Estimated by a model fitted to DFT

We ran ML-estimated HSE06 on a nearest-neighbor pair of a chromium interstitial and a Mg_Hf substitution in monoclinic HfO2 and found that its reaction energy gain for Mg_Hf(-2) + Cr_i(0) → Mg_Hf–Cr_i(-2) is 0.65 eV.